Rough figures, taken from calculations and perturbed at random

approximate HSE06 run on 4H-SiC [P63mc], Mg on the Si sublattice immediately neighbouring the Mg_Si substitutional defect (remark: Mg_Si–Mg_Si can rearrange into a lower defect) finished: binding energy for Mg_Si(0) + Mg_Si(0) → Mg_Si–Mg_Si(0) = 0.02 eV
approximate HSE06 run on monoclinic ZrO2, complex of the Si_Zr substitutional defect and the C_O substitutional defect at nearest-neighbour separation finished: energy released by the reaction C_O(-2) + Si_Zr(0) → C_O–Si_Zr(-2) = 0.71 eV
approximate HSE06 run on zinc-blende InP, single Be atom replacing In directly beside the O_P substitutional defect finished: energy gain upon Be_In(-1) + O_P(+1) → Be_In–O_P(0) = 0.95 eV
approximate HSE06 run on wurtzite AlN [P63mc], complex of Be at an Al site and Li replacing an Al atom finished: -2/-3 thermodynamic level (from VBM) = 3.07 eV
approximate HSE06 run on monoclinic HfO2 [P21/c], barium on the hafnium site beside barium in place of one hafnium atom (remark: Ba_Hf–Ba_Hf(-2) has rearranged away from the named sites) finished: 0/-2 charge-state transition energy above the VBM = 1.84 eV
approximate HSE06 run on C-type Y2O3, interstitial H finished: transition level above valence band (+1/-1) = 2.7 eV
approximate r2SCAN run on orthorhombic Si2N2O, P interstitial in charge state +1 finished: migration barrier (along [0 0 1]) = 1 eV
approximate HSE06 run on periclase (MgO), Mg vacancy next to the Li_Mg substitutional defect finished: energy lowering upon pairing, Li_Mg(0) + v_Mg(0) → Li_Mg–v_Mg(0) = 0.76 eV